Estimates for ideal, clean interfaces

Crystal; Functional; Remark; Work of separation [J/m²]
tetragonal iron platinum (001)/cubic LuMg(100); ML-estimated r2SCAN+rVV10; -; 3.91
P4/nmm ZrSiS(001) on P42/mnm Bi2MgO6(100); ML-estimated r2SCAN+rVV10; this method failed a lab check: work of separation; 1.31
perovskite Ti3AlN(100)/pyrite-type copper disulfide (100); ML-estimated r2SCAN+rVV10; -; 4.03
Fm-3m Co2MnSi(111) on P63/mmc ZrNi3(0001); ML-estimated r2SCAN+rVV10; -; 3.89
aluminum(111)/scandium phosphate (100); ML-estimated r2SCAN+rVV10; this method failed a lab check: a work of adhesion's change between two substrates; 0.49
cubic aluminum antimonide (110)/cubic boron phosphide (110); ML-estimated r2SCAN+rVV10; -; 1.31
hexagonal ruthenium(0001)/tetragonal lanthanum oxyfluoride (100); ML-estimated r2SCAN+rVV10; this method failed a lab check: work of separation; 0.88
hexagonal Mo2GaC(10-12)/D88 pentatitanium trisilicide (10-11); ML-estimated r2SCAN+rVV10; -; 4.24
P4/mmm MnIr(101) on R-3m B6O(0001); ML-estimated r2SCAN+rVV10; this method failed a lab check: work of separation; 3.78
cubic trimolybdenum silicide (100)/cubic potassium hexachloroplatinate (100); ML-estimated r2SCAN+rVV10; this method failed a lab check: work of separation; 1.66
stannite Cu2CdSnTe4(001)/cubic strontium titanate (100); ML-estimated r2SCAN+rVV10; -; 0.58
tetragonal V3B2(100)/orthorhombic CaTi2O4(001); ML-estimated r2SCAN+rVV10; -; 2.67
orthorhombic Cu3Sn(100)/trigonal zirconium ditelluride (0001); ML-estimated r2SCAN+rVV10; -; 0.51
fcc copper(100)/cubic LaRh2(110); ML-estimated r2SCAN+rVV10; -; 3.13
cubic cobalt aluminate (111)/hexagonal potassium phosphide (10-10); ML-estimated r2SCAN+rVV10; -; 1.41
cubic copper tantalum selenide (100)/rhombohedral sodium yttrium sulfide (10-14); ML-estimated r2SCAN+rVV10; -; 0.86